According to ML-r2SCAN, In5Zn6 in Cmmm has an imaginary part of the interband dielectric function at 0.75 eV of 103.
At the ML-r2SCAN level, YPt<sub>7</sub>Bi<sub>2</sub>Si<sub>2</sub> in I4/mmm, #139 shows an imaginary part of the interband dielectric function at 0.75 eV of 44.0.